# Estimates from a network trained on simulations for materials that may not exist (not simulated directly)

Task: estimate the ML-r²SCAN result for Ca3Al2Ge3O12 [Ia-3d].
Answer: hole effective mass mp* 6.2 mₑ

Task: estimate the ML-r2SCAN+rVV10 result for H25PbC26NO10 [P4/nmm].
Answer: hole effective mass mp* 5.0 mₑ

Q: What does ML-r2SCAN+rVV10 give for C11H11FP2S [P21]?
A: The hole effective mass mp* is 7.5 mₑ.

Q: What does ML-r²SCAN give for SrLa2Ga2O7 [Ama2]?
A: The hole effective mass mp* is 2.44 mₑ.

Task: estimate the ML-r2SCAN+rVV10 result for CsAgCeF6 [P-31c].
Answer: hole effective mass mp* 38 mₑ

Task: estimate the ML-r2SCAN+rVV10 result for C12H16ZnK2N12O16 [C2/m].
Answer: hole effective mass mp* 16.0 mₑ

Q: What does ML-r2SCAN+rVV10 give for SiIr2S5 [P2/m]?
A: The hole effective mass mp* is 1.09 mₑ.

Q: What does ML-r²SCAN give for LiN3·H2Se [P63/mcm]?
A: The hole effective mass mp* is 1.52 mₑ.

Task: estimate the ML-r²SCAN result for SrAuCl5 [P-1].
Answer: hole effective mass mp* 3.4 mₑ

Q: What does ML-r2SCAN+rVV10 give for Cs2AgBr3Cl [Amm2]?
A: The hole effective mass mp* is 2.37 mₑ.

Task: estimate the ML-r2SCAN+rVV10 result for KRb3H4 [I4/mmm].
Answer: hole effective mass mp* 1.05 mₑ

Q: What does ML-r2SCAN+rVV10 give for C4H7NB4 [P21]?
A: The hole effective mass mp* is 7.4 mₑ.